Estimates from a network trained on simulations for known or invented materials (not simulated directly)

| Formula | Method | n-type Schottky barrier [eV] |
|---|---|---|
| β-gallia-type Al2O3(100)–Rh(111) interface | ML-r2SCAN+rVV10 with HSE06 band edges | 3.0 |
| Ni(111) on La2SiO5(−101) (X1 oxyorthosilicate structure) | ML-r2SCAN+rVV10 with HSE06 band edges | 2.8 |
| KCl(110)–In(101) interface | ML-r2SCAN+rVV10 with HSE06 band edges | 2.5 |
| Ti-terminated CaTiO3(010)–Pt(111) interface | ML-r2SCAN+rVV10 with HSE06 band edges | 1.1 |
| La2SiO5(−101)–CuPd(110) interface | ML-r2SCAN+rVV10 with HSE06 band edges | 3.2 |
| CaZrO3(001)–Os(0001) interface | ML-r2SCAN+rVV10 with HSE06 band edges | 2.1 |
| SrHfO3(001)–Al(111) interface | ML-r2SCAN+rVV10 with HSE06 band edges | 1.4 |
| KMgF3(110)–Ag(111) interface | ML-r2SCAN+rVV10 with HSE06 band edges | 3.5 |
| Au(111) on Mg-ended KMgF3(001) (cubic perovskite structure) | ML-r2SCAN+rVV10 with HSE06 band edges | 5.5 |
| corundum-type Al2O3(0001)–NiAl(110) interface | ML-r2SCAN+rVV10 with HSE06 band edges | 4.8 |
| CeO2(111)–Sn(100) interface | ML-r2SCAN+rVV10 with HSE06 band edges | 0.8 |
| α-silicon nitride-type Si3N4(0001)–Cr(110) interface | ML-r2SCAN+rVV10 with HSE06 band edges | 3.7 |